# Neural-network predictions

crystal & symmetry & case & method & E_surf [J m-2] \\
\hline
monoclinic W4Nb & No. 12 & (11-1) slab & ML-DFT (r2SCAN) & 3.57 \\
C14 Mg2Ho & - & (20-23) slab & ML-DFT (r2SCAN) & 1.05 \\